These calculated values have been blurred a little, so none is exact.

The predicted segregation free energy at grain boundaries (ΔF_seg) for S in Au at 600 K, using approximate DFT (r2SCAN), is about -0.69 eV.
For the P impurity in Mo at T = 600 K, the segregation free energy at grain boundaries (ΔF_seg) expected from approximate DFT (r2SCAN) is -2.1 eV.
Evaluating the segregation free energy at grain boundaries (ΔF_seg) for the Re impurity in Au at T = 400 K with approximate DFT (r2SCAN) gives about -0.1 eV.
In the case of S in W at 750 K, the segregation free energy at grain boundaries (ΔF_seg) from approximate DFT (r2SCAN) is -3.0 eV.
For Ir in Au at 700 K, the segregation free energy at grain boundaries (ΔF_seg) at the approximate DFT (r2SCAN) level of theory is about -0.12 eV.
In this work, the segregation free energy at grain boundaries (ΔF_seg) for the Zr impurity in Ni at T = 900 K at the approximate DFT (r2SCAN) level is about -0.94 eV.
Approximate DFT (r2SCAN) | the Ag impurity in Rh at T = 800 K | segregation free energy at grain boundaries (ΔF_seg) | about -0.43 eV
Q: What is the approximate DFT (r2SCAN) segregation free energy at grain boundaries (ΔF_seg) for the Br impurity in Al at T = 550 K? A: -1.58 eV.
